compound	method	remark	mean coordination number ⟨r⟩
amorphous In18Ag9As5Se68	ML-r2SCAN+rVV10	a learned potential made the glass	3